Machine-learning estimates, not calculations

wurtzite GaN, Fe–Y complex (Fe_Ga–Y_Ga) | ML-DFT-HSE06 | binding energy of the complex ((Fe_Ga–Y_Ga)⁻ from Fe_Ga⁻ + Y_Ga⁰, energy cost of separating the pair): 0.13 eV
alpha-quartz SiO2 (space group P3221), C on O's site next to Ga on O's site | estimated DFT-HSE06 | binding energy of the complex (neutral pair from neutral constituents, energy cost of separating the pair): 3.29 eV
TaN (space group P-6m2, #187), I–vacancy pair moving on the N sublattice, WC-type | ML-estimated DFT-r2SCAN | migration barrier: 5.19 eV
C (space group Fd-3m, #227), O interstitial migration, diamond-cubic, q = 0 | ML-estimated DFT-HSE06 | migration barrier: 4.23 eV
monoclinic HfO2 (space group P21/c), Al on Hf's site next to Li on Hf's site | ML-DFT-HSE06 | binding energy of the complex (Fermi level at the host's own trapped hole's level, energy cost of separating the pair): 0.85 eV
zircon (ZrSiO4), F–I complex (F_O–I_O) | ML-estimated DFT-HSE06 | binding energy of the complex ((F_O–I_O)⁰ from F_O⁻ + I_O⁺, energy cost of separating the pair): 1.53 eV
4H-SiC (space group P6_3mc, #186), B–F complex (B_Si–F_C) | estimated DFT-HSE06 | binding energy of the complex ((B_Si–F_C)²⁺ from B_Si⁻ + F_C³⁺, energy cost of separating the pair): 3.14 eV
BeO (space group P63mc), Pd migration by the interstitial mechanism, wurtzite, charge +2 | estimated DFT-r2SCAN | migration barrier: 1.53 eV
bixbyite In2O3, Be–O complex (Be_In–O_i) | ML-predicted DFT-HSE06 | binding energy of the complex (neutral pair from neutral constituents, energy cost of separating the pair): 1.43 eV
ordered Hf0.5Zr0.5O2 (space group Pc, #7), Cu–W complex (Cu_Zr–W_Hf), alloy in an ordered configuration | surrogate DFT-HSE06 | binding energy of the complex ((Cu_Zr–W_Hf)⁺ from Cu_Zr⁻ + W_Hf²⁺, energy cost of separating the pair): 0.78 eV
α-Al2O3, B–O complex (B_Al–O_Al) | ML-predicted DFT-HSE06 (remark: shallow levels aren't counted) | transition level ε(5-/6-) measured down from the CBM: 0.21 eV
2H-MoS2, F–Co complex (F_S–Co_i) | ML-predicted DFT-HSE06 | binding energy of the complex (neutral pair from neutral constituents, energy cost of separating the pair): 0.8 eV
SnO (space group P4/nmm, #129), Si interstitial migration, tetragonal, q = +2 | ML-DFT-HSE06 | migration barrier: 1.06 eV
zincblende Si0.5Ge0.5, Sr–N complex (Sr_Ge–N_i), alloy in an ordered configuration | ML-DFT-HSE06 (remark: shallow levels aren't counted) | transition level ε(0/-) measured down from the CBM: 0.6 eV
2H-WSe2 (space group P6_3/mmc, #194), Fe–Te complex (Fe_W–Te_Se) | ML-predicted DFT-HSE06 | binding energy of the complex (neutral pair from neutral constituents, energy cost of separating the pair): 0.05 eV
rhombohedral perovskite AlLaO3, Sc–vacancy complex (Sc_La–V_O) | ML-estimated DFT-HSE06 (remark: shallow levels aren't counted) | transition level ε(2+/+) measured from the VBM: 3.71 eV
cubic BAs, Y–Li complex (Y_B–Li_i) | surrogate DFT-HSE06 | binding energy of the complex ((Y_B–Li_i)⁺ from Y_B⁰ + Li_i⁺, energy cost of separating the pair): 0.43 eV
zincblende GaAs (space group F-43m, #216), Ge–O complex (Ge_Ga–O_As) | surrogate DFT-HSE06 | binding energy of the complex ((Ge_Ga–O_As)⁰ from Ge_Ga⁺ + O_As⁻, energy cost of separating the pair): 1 eV
diamond cubic Si, F–Si complex (F_i–Si_i) | ML-DFT-HSE06 | binding energy of the complex (neutral pair from neutral constituents, energy cost of separating the pair): 2.1 eV
B4 ZnO, Li–Zn complex (Li_i–Zn_i) | ML-estimated DFT-HSE06 | binding energy of the complex (neutral pair from neutral constituents, energy cost of separating the pair): -0.32 eV
zinc-blende ZnS (space group F-43m), interstitial Co next to interstitial F | surrogate DFT-HSE06 (remark: shallow levels aren't counted) | transition level ε(+/0) measured from the VBM: 1.09 eV
Ge-I, vacancy–Ni complex (V_Ge–Ni_i) | ML-DFT-HSE06 | binding energy of the complex ((V_Ge–Ni_i)⁻ from V_Ge⁻ + Ni_i⁰, energy cost of separating the pair): 1.34 eV
wurtzite AlN (space group P63mc), Sb on Al's site next to Ti on Al's site | ML-estimated DFT-HSE06 (remark: shallow levels aren't counted) | transition level ε(0/-) measured from the VBM: 4.83 eV
β-Si3N4 (space group P6_3/m, #176), B–C complex (B_Si–C_Si) | ML-predicted DFT-HSE06 (remark: shallow levels aren't counted) | transition level ε(2-/3-) measured from the VBM: 4.65 eV
cubic GaSb, H–K complex (H_i–K_i) | estimated DFT-HSE06 | binding energy of the complex (Fermi level at the valence band maximum, energy cost of separating the pair): -0.05 eV
cubic GaP, C–F complex (C_P–F_i) | ML-DFT-HSE06 | binding energy of the complex ((C_P–F_i)⁰ from C_P⁻ + F_i⁺, energy cost of separating the pair): 1.11 eV
zinc-blende InP (space group F-43m), Hf on In's site next to Re on In's site | surrogate DFT-HSE06 | binding energy of the complex ((Hf_In–Re_In)⁺ from Hf_In⁺ + Re_In⁰, energy cost of separating the pair): 0.09 eV
ZnGaInO4 (space group P2/m, #10), Hf–W complex (Hf_Ga–W_In), alloy in an ordered configuration | surrogate DFT-HSE06 (remark: shallow levels aren't counted) | transition level ε(4+/3+) measured down from the CBM: 1.16 eV
CaF2 (space group Fm-3m, #225), Cl–C complex (Cl_F–C_i) | estimated DFT-HSE06 (remark: shallow levels aren't counted) | transition level ε(2+/+) measured from the VBM: 4.1 eV
ZrO2 (space group P2_1/c, #14), Ru interstitial migration, monoclinic, q = +2 | ML-DFT-r2SCAN | migration barrier: 3.53 eV
sinoite (Si2N2O), As–P complex (As_O–P_Si) | ML-DFT-HSE06 | binding energy of the complex (Fermi level at the valence band maximum, energy cost of separating the pair): -0.72 eV
SnO2 (space group P4_2/mnm, #136), Pt interstitial migration, rutile, q = +1 | ML-predicted DFT-HSE06 | migration barrier: 0.72 eV